Surrogate-model predictions

Task: estimate the ML-predicted r2SCAN+rVV10 result for a tetragonal Sn(100)/cubic YMg(100) stack.
Answer: separation work 2.28 J/m^2

Task: estimate the ML-predicted r2SCAN+rVV10 result for a tetragonal NbPd₃(112)/β-K₂SO₄(100) stack (remark: this method failed a lab check: work of separation).
Answer: separation work 0.37 J/m^2

Task: estimate the ML-predicted r2SCAN+rVV10 result for Fm-3m Ir(110) on I-42d MgSiAs2(001) (remark: this method failed a lab check: work of separation).
Answer: separation work 3.42 J/m^2

Task: estimate the ML-predicted r2SCAN+rVV10 result for a half-Heusler YPtSb(110)/cubic RbBr(110) stack.
Answer: separation work 0.82 J/m^2

Task: estimate the ML-predicted r2SCAN+rVV10 result for a monoclinic Pt₃Si(110)/tetragonal MoO₂(101) stack.
Answer: separation work 2.42 J/m^2

Q: What does ML-predicted r2SCAN+rVV10 give for an orthorhombic BaTiO₃(010)/orthorhombic CaZrO₃(100) stack?
A: The separation work is 2.73 J/m^2.

Q: What does ML-predicted r2SCAN+rVV10 give for a C15 NdMg₂(111)/tetragonal CoSn₂(110) stack?
A: The separation work is 2.5 J/m^2.

Q: What does ML-predicted r2SCAN+rVV10 give for an α-MoGe₂(100)/tetragonal NbAs(001) stack?
A: The separation work is 3.92 J/m^2.

Task: estimate the ML-predicted r2SCAN+rVV10 result for Pm-3m PaIr3(100) on R-3m KLaS2(10-14) (remark: this method failed a lab check: work of separation).
Answer: separation work 1.57 J/m^2

Task: estimate the ML-predicted r2SCAN+rVV10 result for an orthorhombic ZrGe₂(010)/cubic LaH₂(110) stack.
Answer: separation work 2.1 J/m^2

Q: What does ML-predicted r2SCAN+rVV10 give for a tetragonal Hf₃Ge₂(100)/tetragonal ZnGa₂S₄(100) stack (remark: this method failed a lab check: work of separation)?
A: The separation work is 2.47 J/m^2.

Task: estimate the ML-predicted r2SCAN+rVV10 result for a hexagonal CuScO₂(10-10)/orthorhombic SrZnO₂(001) stack.
Answer: separation work 1.97 J/m^2